# ML estimates (not first-principles results)

At the ML-r2SCAN with HSE06 band edges level, Bi on Se's site in LiAgZrSe3 in P21/m (in the growth that favours it most) (remark: further charges may be stable) shows a defect formation enthalpy with the Fermi energy at midgap of 1.83 eV.

According to ML-r2SCAN+rVV10, monolayer PdSe2 on Os(10-10) has an ideal work of separation (unrelaxed) of 4.60 J m-2.

According to ML-r2SCAN, the orthorhombic CoSnF₅(010) surface in Imma, No. 74 has a surface energy of 0.21 J m-2.

At the ML-r2SCAN+rVV10 level, non-crystalline Al₁₄.₈In₁₂.₈Y₁₂.₄O₆₀ (remark: a learned potential made the glass) shows a volumetric mass density of 5.07 g/cm^3.

At the ML-r2SCAN+rVV10 level, monoclinic Na₂₈Sr₆Cu₃Hg₇P₁₉ in C2/c, No. 15 shows an average linear thermal expansion coefficient at 300 K of 22.3 ×10⁻⁶ K⁻¹.

According to ML-r2SCAN with HSE06's shift, non-crystalline Al₂₁.₁Zn₁₇.₇Ta₃.₄O₅₇.₈ (remark: a learned potential made the glass; this method failed a lab check) has an estimated Tauc band gap of 4.21 eV.

According to ML-r2SCAN+rVV10, rhombohedral Cd₃ZnBr₈ in R3̄m, No. 166 has a hole effective mass of 1.96 m0.

According to ML-r2SCAN, Sr4TiNb3O12 in P4/mmm has a shear modulus of elasticity of 99 GPa.